Formula  Space group  Functional  Result
Ga5SnAs  Fd-3m  ML-r²SCAN, quasi-harmonic to first order  mean linear thermal expansion at 300 K by r2SCAN 17.1 10⁻⁶/K
zinc tin diphosphide  I-42d, #122  ML-r²SCAN+rVV10, quasi-harmonic to first order  mean linear thermal expansion at 300 K by r2SCAN 5.8 10⁻⁶/K
Ca2GeN2  Cmce, #64  ML-r²SCAN, quasi-harmonic to first order  mean linear thermal expansion at 300 K by r2SCAN 11.4 10⁻⁶/K
YMn2C4  Cmcm, #63  ML-r²SCAN, quasi-harmonic to first order  mean linear thermal expansion at 300 K by r2SCAN 8.1 10⁻⁶/K
Ca2SnN  P21/m, #11  ML-DFT-r2SCAN  mean linear thermal expansion at 300 K 14.8 ppm/K
CaPtZr2O6  Cmmm, #65  ML-r²SCAN, quasi-harmonic to first order  mean linear thermal expansion at 300 K by r2SCAN 5.9 10⁻⁶/K
ordered Zr2.25Ti0.75GaN2  Fmm2, #42  ML-r²SCAN, quasi-harmonic to first order  mean linear thermal expansion at 300 K by r2SCAN 7.3 10⁻⁶/K
LaAg7W7O26  C2/m, #12  ML-DFT-r2SCAN  mean linear thermal expansion at 300 K 8.3 ppm/K
Hf2CoP2  P63/mmc, #194  ML-r²SCAN, quasi-harmonic to first order  mean linear thermal expansion at 300 K by r2SCAN 7.8 10⁻⁶/K
PdSe  P63/mmc  ML-r²SCAN, quasi-harmonic to first order  mean linear thermal expansion at 300 K by r2SCAN 13.5 10⁻⁶/K
ordered Na1.5Li1.5TaV2Se6  Cm, #8  ML-r²SCAN, quasi-harmonic to first order  mean linear thermal expansion at 300 K by r2SCAN 17.7 10⁻⁶/K
CaMgSnO4  P21/c, #14  ML-r²SCAN, quasi-harmonic to first order  mean linear thermal expansion at 300 K by r2SCAN 9.3 10⁻⁶/K
FeGaWO6  P-31c, #163  ML-r²SCAN, quasi-harmonic to first order  mean linear thermal expansion at 300 K by r2SCAN 8.0 10⁻⁶/K
Na4MgGe2S6  C2, #5  ML-r²SCAN, quasi-harmonic to first order  mean linear thermal expansion at 300 K by r2SCAN 22.8 10⁻⁶/K
HgTiSe2  P63/mmc, #194  ML-DFT-r2SCAN  mean linear thermal expansion at 300 K 18.1 ppm/K
YMn2B2C  I4/mmm  ML-DFT-r2SCAN  mean linear thermal expansion at 300 K 7.5 ppm/K
NiPt  R-3m  ML-r²SCAN, quasi-harmonic to first order  mean linear thermal expansion at 300 K by r2SCAN 11.1 10⁻⁶/K
Au6AlBi  P4/mmm, #123  ML-DFT-r2SCAN  mean linear thermal expansion at 300 K 20.3 ppm/K
ordered Ba0.5Sr0.5Mg  P4/mmm, #123  ML-r²SCAN, quasi-harmonic to first order  mean linear thermal expansion at 300 K by r2SCAN 21.4 10⁻⁶/K
Zn4C6Br12S  I-43m, #217  ML-DFT-r2SCAN  mean linear thermal expansion at 300 K 20.4 ppm/K
Y6In3P8N21  P-1, #2  ML-r²SCAN, quasi-harmonic to first order  mean linear thermal expansion at 300 K by r2SCAN 6.4 10⁻⁶/K
Y3GaN4  Cm, #8  ML-DFT-r2SCAN  mean linear thermal expansion at 300 K 6.4 ppm/K
PrCl2F  C2  ML-DFT-r2SCAN  mean linear thermal expansion at 300 K 18.8 ppm/K
InRh2AuO6  P2/m  ML-r²SCAN, quasi-harmonic to first order  mean linear thermal expansion at 300 K by r2SCAN 5.4 10⁻⁶/K
Pr2Sc4Ge2B5  P6/mmm, #191  ML-r²SCAN, quasi-harmonic to first order  mean linear thermal expansion at 300 K by r2SCAN 9.3 10⁻⁶/K
ordered Zn0.75Hg0.25S  I-42m, #121  ML-r²SCAN, quasi-harmonic to first order  mean linear thermal expansion at 300 K by r2SCAN 7.2 10⁻⁶/K
AuBO3  C2/c  ML-r²SCAN, quasi-harmonic to first order  mean linear thermal expansion at 300 K by r2SCAN 6.3 10⁻⁶/K
La3ZnFe3  I4/mmm, #139  ML-r²SCAN, quasi-harmonic to first order  mean linear thermal expansion at 300 K by r2SCAN 12.7 10⁻⁶/K
AgZnPS4  I-4  ML-r²SCAN, quasi-harmonic to first order  mean linear thermal expansion at 300 K by r2SCAN 10.3 10⁻⁶/K
VAg2PN2O10  P1, #1  ML-DFT-r2SCAN  mean linear thermal expansion at 300 K 16.8 ppm/K
HfRu3  Pmmn, #59  ML-r²SCAN, quasi-harmonic to first order  mean linear thermal expansion at 300 K by r2SCAN 7.3 10⁻⁶/K
SrMgSn  Cmm2  ML-DFT-r2SCAN  mean linear thermal expansion at 300 K 16.0 ppm/K